trigonal Ge2Sb2Te5(0001) covered by cubic Fe(110) by ML-r2SCAN+rVV10 (remark: this method failed a lab check) => work of separation 1.68 J/m²
triclinic Ca2V2O7(101) covered by C49 ZrSi2(010) by ML-r2SCAN+rVV10 (remark: this method failed a lab check) => work of separation 1.64 J/m²
rock-salt NaI(110) covered by cubic CeO2(110) by ML-r2SCAN+rVV10 (remark: this method failed a lab check) => work of separation 0.65 J/m²
Cmcm InPO4(010) on F-43m SiGe(110) by ML-r2SCAN+rVV10 (remark: this method failed a lab check) => work of separation 1.70 J/m²